{"formula": "ZnO(101̄0) contacted by Zr₂Ga", "xc": "ML-DFT (r2SCAN)", "interface energy [J/m²]": -3.5}
{"formula": "NbTe₃I", "sg": "P1", "case": "(11̄1)-oriented surface, from the bulk band edges", "xc": "ML-r2SCAN+rVV10", "ionization potential [eV]": 5.0}